# ML estimates for real and hypothetical materials (not calculations)

[ML-r2SCAN+rVV10] bilayer of Sb₂S₃ (remark: this method failed a lab check): work of separation W_sep = 0.291 J/m2
[ML-r2SCAN+rVV10] bilayer of BiBr₃ (remark: this method failed a lab check): work of separation W_sep = 0.179 J/m2